* bcc Ca, dilute limit of Au doping: ML-r2SCAN heat of solution from its element -0.92 eV